# Surrogate-model predictions for real and hypothetical materials (not simulated directly)

ML-r²SCAN+U gives La4Mn3O10 [I4/mmm] an elastic modulus c44 of 80 GPa.
ML-r²SCAN predicts that CeMg4InPd4 [R-3m] has an elastic modulus c44 of 23 GPa.
ML-r²SCAN+U+rVV10 and HSE06 predicts that gallium oxyhydroxide [R3m] has an elastic modulus c44 of 30 GPa.
ML-r²SCAN gives BaCaRh2Ga2 [P-3m1] an elastic modulus c44 of 20 GPa.
ML-r²SCAN gives Pd3Se [Cmcm] an elastic modulus c44 of 29 GPa.
ML-r²SCAN+rVV10 predicts that C8H7SnO9Hf [P-1] has an elastic modulus c44 of 12 GPa.
ML-r²SCAN gives ZrHfSi4 [Amm2] an elastic modulus c44 of 109 GPa.
ML-r²SCAN gives TiY2W5 [I4/mmm] an elastic modulus c44 of 49 GPa.
ML-r²SCAN predicts that ScGe6Co2 [P4/mmm] has an elastic modulus c44 of 46 GPa.
ML-r²SCAN gives SrIn4SiRh2 [P4] an elastic modulus c44 of 32 GPa.
ML-r²SCAN gives manganese uranate [Pbcm] an elastic modulus c44 of 52 GPa.
ML-r²SCAN gives Ca6Au(CN2)2N3 [P1] an elastic modulus c44 of 25 GPa.
ML-r²SCAN predicts that Sc4NiPt2Zn [R-3m] has an elastic modulus c44 of 40 GPa.
ML-r²SCAN gives C11H8HgI3N3O [C2/m] an elastic modulus c44 of 5 GPa.
ML-r²SCAN+rVV10 predicts that Ba6SiS11 [Pnma] has an elastic modulus c44 of 22 GPa.
ML-r²SCAN predicts that TiInFe4 [F-43m] has an elastic modulus c44 of 96 GPa.